For V4Ag2Mn3S14: ML-estimated average atomic volume ≈ 18.55 Å³